Learned estimates of DFT results for materials that may not exist

compound, symmetry, case, theory, remark, result
Ba3Mg9Ir2, "Immm, No. 71", -, ML-DFT (r2SCAN), -, free-carrier plasma energy without interband screening 3.00 eV
KMnO4, "Pnma, No. 62", -, ML-DFT (r2SCAN), -, isochoric specific heat capacity (298 K) 0.712 kJ/(kg K)
LaTa3O9, C2/m, "interstitial H, in the growth that favours it most", ML-r2SCAN with HSE06 band edges, further charges may be stable, formation energy at the VBM for charge state -1 5.03 eV
GaZr4Se8, "R-3m, No. 166", -, ML-DFT (r2SCAN), -, E-modulus 53 GPa
CaTeO4, "P2, No. 3", -, ML-DFT (r2SCAN), -, valence-band density-of-states effective mass 7.1 m_0
SrAlCo2RuW8, "R-3m, No. 166", -, ML-DFT (r2SCAN), -, elastic constant C44 66.4 GPa
RhScSn2, "Cmcm, No. 63", -, ML-DFT (r2SCAN), -, wavelength of the reflectance dip 454 nm
La2Ru3CuGe4, P-4m2, -, ML-DFT (r2SCAN), -, density of states at the Fermi level 0.602 per eV per atom